Values estimated by a neural network for known or invented materials (not simulated directly):

ML-r2SCAN+rVV10 run on InLa2CuS4 [Cmcm, #63] finished: hole effective mass mh* = 1.4 m0
ML-r2SCAN+U run on SrLi4MgSi2O8 [P-1, #2] finished: hole effective mass mh* = 7 m0
ML-r2SCAN+rVV10 run on Rb2SnICl5 [I4mm, #107] finished: hole effective mass mh* = 1.4 m0
ML-r²SCAN run on Na2GaBO4 [P-1, #2] finished: hole effective mass mh* = 10 m0
ML-r²SCAN run on Ba8Sr4H21F3 [P-62m, #189] finished: hole effective mass mh* = 1.7 m0
ML-r²SCAN run on Sc2InPuO8 [Cmmm] finished: hole effective mass mh* = 2.1 m0
ML-r2SCAN+rVV10 run on AuS2I [C2221, #20] finished: hole effective mass mh* = 0.9 m0
ML-r2SCAN+rVV10 run on HgGa4As4Se [Imm2, #44] finished: hole effective mass mh* = 0.4 m0
ML-r²SCAN run on K4Ca3SiAs2O12 [C2/c, #15] finished: hole effective mass mh* = 10 m0
ML-r²SCAN run on LiTa4N7 [Pmn21, #31] finished: hole effective mass mh* = 1.5 m0
ML-r2SCAN+rVV10 run on C13H23N3O3 [P1, #1] finished: hole effective mass mh* = 10 m0
ML-r2SCAN+rVV10 run on SmScS3 [Cmcm] finished: hole effective mass mh* = 0.6 m0
ML-HSE06 with spin-orbit coupling where it matters, averaged at 300 K, over all directions run on CaMgMnAg2Cl8 [P-42m] finished: average hole effective mass (HSE06) = 2.6 m0
ML-r2SCAN+rVV10 run on Cu2Br3Cl [Pm, #6] finished: hole effective mass mh* = 2.0 m0
ML-r2SCAN+rVV10 run on C18H17N3S2 [P21] finished: hole effective mass mh* = 10 m0
ML-r2SCAN+rVV10, averaged at 300 K run on Bi2AlS4Br [C2/m, #12] finished: mean hole effective mass mh* = 0.8 m0
ML-r²SCAN run on Ca4ZnO5 [I4, #79] finished: hole effective mass mh* = 3.0 m0
ML-r2SCAN+rVV10 run on BaCaZnAs2 [Cmc21] finished: hole effective mass mh* = 0.4 m0
ML-r2SCAN+rVV10 run on Cs2KSbS4 [I-42m, #121] finished: hole effective mass mh* = 3.0 m0
ML-r²SCAN run on Sr8Sb5At [I-4] finished: hole effective mass mh* = 0.6 m0
ML-r2SCAN+rVV10 run on Y6GaRuCl14 [P-1] finished: hole effective mass mh* = 5 m0
ML-r²SCAN run on Bi3Ca2P3O14 [R-3m] finished: hole effective mass mh* = 2.4 m0
ML-r2SCAN+rVV10 run on Rb2ZnI2Cl2 [Ama2] finished: hole effective mass mh* = 2.3 m0
ML-r²SCAN run on rubidium chlorochromate [P21/c, #14] finished: hole effective mass mh* = 15 m0